# ML estimates for known or invented materials (not first-principles results)

GaAs0.25Sb0.75/In0.625Ga0.375Sb on a (001) In0.75Al0.25As substrate by ML-HSE06 + spin-orbit coupling → estimated bandgap of GaAs0.25Sb0.75 0.56 eV
K4Dy3BiSe8 (R-3m), Se on Bi's site, in the growth that favours it most by ML-r²SCAN+rVV10 with HSE06 band edges (remark: further charges may be stable) → defect formation energy ΔH_D,q (q = 0, E_F = E_V) 1.71 eV
C30H32N2O2Se2Ge2 (P-1, triclinic) by ML-r²SCAN + spin-orbit coupling → spin-splitting energy ΔE (VB) 0.00 meV
Pd2S3 (P4/mmm, tetragonal) by ML-PBEsol → elastic modulus (E) 49.0 GPa
Ga2O16Zn13 (R-3m, rhombohedral), temp. 300 K by ML-r²SCAN → heat-capacity-weighted anharmonic linewidth (% of frequency) 4.32
Cu5Zn3 (Cmmm, orthorhombic) by ML-r²SCAN → negative of the ratio of the real to the imaginary part of the permittivity at 633 nm 5.26
Fe4Nb2O36P6V3 (P4/mmm, tetragonal) by ML-r²SCANh → largest site-resolved magnetic moment 4.0 μB
CaNi3O6 (Cmmm, orthorhombic) by ML-r²SCAN → imaginary dielectric function ε_2 (interband only) at 1.25 eV 8.1